CsRbPdF4 (Pmmm)
functional: ML-r2SCAN
low-frequency dielectric constant: 5.76